Estimated by a model fitted to DFT

| compound | method | remark | ideal work of separation (W$_{sep}$) [J/m2] |
|---|---|---|---|
| rhombohedral InF$_3$(10$\bar{1}$4)/monoclinic Cu$_2$SiS$_3$(010) junction | estimated r2SCAN+rVV10 | - | 1.34 |
| cubic TaC(100)/cubic LaBi(100) junction | estimated r2SCAN+rVV10 | - | 1.11 |
| cubic ScRh$_3$(100)/rhombohedral As(0001) junction | estimated r2SCAN+rVV10 | - | 2.73 |
| cubic TmNiSb(110)/cubic Na$_2$O(110) junction | estimated r2SCAN+rVV10 | - | 1.33 |
| orthorhombic NiSi(011)/tetragonal NbAs(101) junction | estimated r2SCAN+rVV10 | - | 2.53 |
| tetragonal MnPt(101)/cubic SrTe(100) junction | estimated r2SCAN+rVV10 | this method failed a lab check: work of separation | 1.12 |
| cubic Ag(100)/rhombohedral KErTe$_2$(10$\bar{1}$1) junction | estimated r2SCAN+rVV10 | this method failed a lab check: work of separation | 0.61 |
| cubic Ba$_3$SnO(100)/cubic Ta(110) junction | estimated r2SCAN+rVV10 | - | 1.9 |
| orthorhombic Sr$_2$In$_2$O$_5$(100)/cubic LiBr(100) junction | estimated r2SCAN+rVV10 | - | 1.03 |
| rhombohedral CaPdF$_6$(10$\bar{1}$1)/tetragonal RbAlF$_4$(001) junction | estimated r2SCAN+rVV10 | - | 0.36 |
| cubic YPt$_3$(100)/orthorhombic Ta$_3$S$_2$(010) junction | estimated r2SCAN+rVV10 | - | 1.44 |
| cubic NbC(100)/monoclinic As$_2$Se$_3$(010) junction | estimated r2SCAN+rVV10 | this method failed a lab check: work of separation | 0.52 |
| monoclinic TaSe$_3$(001)/cubic TiCoSb(110) junction | estimated r2SCAN+rVV10 | this method failed a lab check: work of separation | 1.4 |
| orthorhombic PtGe$_2$(110)/orthorhombic SrN$_6$(001) junction | estimated r2SCAN+rVV10 | this method failed a lab check: work of separation | 0.37 |
| cubic CdTe(110)/rhombohedral RbDyO$_2$(10$\bar{1}$1) junction | estimated r2SCAN+rVV10 | - | 0.7 |
| cubic Ac(111)/trigonal Sb$_2$Te(0001) junction | estimated r2SCAN+rVV10 | - | 1.34 |